Every entry in this file is a machine-learned estimate of what the listed functional would return, not a calculated or measured result. Some random noise has been added.

The value we adopt for the ML-hybrid DFT (HSE06) Eb (neutral pair from neutral constituents, positive = bound) of Mn on Ce's site next to interstitial Au in ceria (CeO2) is 2.9 eV.
When Sn(100) bonded to CoSi2(110) (fluorite structure) with 11.7 atoms of N per square nanometre in between (remark: not checked against measurements) is treated with ML-DFT (r2SCAN), the relaxed interfacial work of separation is 0.1 J/m^2.
Next is the Se$_{\mathrm{O}}$–Mn$_{\mathrm{i}}$ pair in HfO$_2$ (Pca2$_1$), where ML-hybrid DFT (HSE06) puts the binding energy E$_b$ (positive if bound) for neutral pair from neutral constituents at about 0.55 eV.
The ML-DFT (r2SCAN) data give the interfacial dopant segregation energy for the F interstitial at an interface site in the Y5Ge3 (Mn5Si3 type)/Si(001) stack (remark: an idealized interface) as -1.7 eV.
ML-hybrid DFT (HSE06) binding energy (positive means attraction) for neutral defects for interstitial nitrogen complexed with interstitial boron in diamond-cubic germanium: 3.8 eV.
